Rough figures, taken from calculations and perturbed at random

Formula; Symmetry; Case; Method; Energy barrier for diffusion (excluding formation) (within the (0 0 1) plane) [eV]
InGaAs2; P-4m2; vacancy-mediated P diffusion, ordered zinc-blende, on As's site, paired with a vacancy of As, charge +1; approximate HSE06; 2.97